Estimates for ideal, clean interfaces

Lu(10-11) (P6<sub>3</sub>/mmc)/Nb<sub>6</sub>C<sub>5</sub>(11-1) (C2/m) junction by ML-predicted r²SCAN+rVV10 => work of separation 4.13 J/m²
Ir(001) on W-ended W2B(001) (CuAl2 structure) by ML-predicted r²SCAN+rVV10 (remark: this method has passed no lab check, and failed one on pairs that react) => work of separation 7.08 J/m²
CuInS<sub>2</sub>(101) (I-42d)/Sr<sub>2</sub>ZnN<sub>2</sub>(110) (I4/mmm) junction by ML-predicted r²SCAN+rVV10 => work of separation 1.39 J/m²
HfTe<sub>5</sub>(010) (Cmcm)/Be(10-11) (P6<sub>3</sub>/mmc) junction by ML-predicted r²SCAN+rVV10 => work of separation 0.45 J/m²
Co<sub>2</sub>Si(001) (Pnma)/Sr<sub>3</sub>GeO(100) (Pnma) junction by ML-predicted r²SCAN+rVV10 (remark: this method failed a lab check: work of separation) => work of separation 1.51 J/m²
Ge<sub>3</sub>N<sub>4</sub>(10-10) (P31c)/InGaAs<sub>2</sub>(112) (P-4m2) [zincblende (110)] junction by ML-predicted r²SCAN+rVV10 => work of separation 1.62 J/m²
VN(100) (Fm-3m)/Lu(0001) (P6<sub>3</sub>/mmc) junction by ML-predicted r²SCAN+rVV10 => work of separation 3.15 J/m²
Mg<sub>3</sub>Nb<sub>6</sub>O<sub>11</sub>(0001) (P-3m1)/K<sub>3</sub>Sb(10-10) (P6<sub>3</sub>/mmc) junction by ML-predicted r²SCAN+rVV10 => work of separation 1.09 J/m²
TaN(10-10) (P-62m)/Nd<sub>2</sub>O<sub>3</sub>(0001) (P-3m1) junction by ML-predicted r²SCAN+rVV10 (remark: this method failed a lab check: work of separation) => work of separation 2.4 J/m²
Nb<sub>3</sub>Te<sub>4</sub>(10-10) (P6<sub>3</sub>/m)/RbDyO<sub>2</sub>(10-14) (R-3m) junction by ML-predicted r²SCAN+rVV10 (remark: this method failed a lab check: work of separation) => work of separation 1.07 J/m²
Zr<sub>3</sub>Te(101) (I-4)/LaZn<sub>5</sub>(10-10) (P6/mmm) junction by ML-predicted r²SCAN+rVV10 => work of separation 2.34 J/m²
Fm-3m LaMg3(110) on Immm Ti3B4(001) by ML-predicted r²SCAN+rVV10 => work of separation 2.2 J/m²
CuGaS<sub>2</sub>(101) (I-42d)/TcP<sub>3</sub>(100) (Pnma) junction by ML-predicted r²SCAN+rVV10 => work of separation 0.84 J/m²
R-3 Y6WO12(01-12) on Imma Ca3GeO(121) by ML-predicted r²SCAN+rVV10 => work of separation 1.41 J/m²
ZrRu(100) (Pm-3m)/NiSb<sub>2</sub>(101) (Pnnm) junction by ML-predicted r²SCAN+rVV10 => work of separation 3.16 J/m²
Ag(001)/ZrO<sub>2</sub>(111) (baddeleyite structure) by ML-predicted r²SCAN+rVV10 (remark: this method failed a lab check: a work of adhesion's change between two substrates) => work of separation 0.69 J/m²